These calculated values have been blurred a little, so none is exact

Interstitial Li adjacent to an Al-on-Hf substitution (Li(i)–Al(Hf)) in baddeleyite-type hafnium oxide was studied in approximate HSE06, where its (0/+) level relative to the valence band maximum equals 0.33 eV.